Approximate values from a learned model for known or invented materials:

[ML-r²SCAN+rVV10] orthorhombic Ti3Cr2Ga5Se15 (space group Pmn21, no. 31): elastic modulus (E) = 58 GPa
[ML-r2SCAN] tetragonal NiGa4 (space group I4/mmm, no. 139): universal anisotropy index A^U = 0.52
[ML-r2SCAN] monoclinic Ag3AuCd (space group Cm, no. 8): interband ε_2 at 5 eV = 3.69
[ML-r2SCAN] Li2FeSb (space group P63/mmc): vibrational free energy F_vib at T = 200 K = 20.4 meV atom⁻¹
[ML-r2SCAN] orthorhombic Hf2Mn3Si5 (space group Ibam, no. 72): magnetization M = 0.000 μB/atom
[ML-r²SCAN+SOC] monoclinic Ba2Sb2O2S3 (space group C2/m, no. 12): valence-band spin-splitting coefficient α = 0.0000 eV Å
[ML-r²SCAN+rVV10, against HSE06's band edges] monoclinic GaSBr7 (space group Pc, no. 7), As at the S position: deepest defect level measured from the nearest band edge = 1.40 eV
[ML-r²SCAN shifted to the HSE06 gap] trigonal U2O2Se (space group P-3m1, no. 164): refractive index at 589 nm = 3.16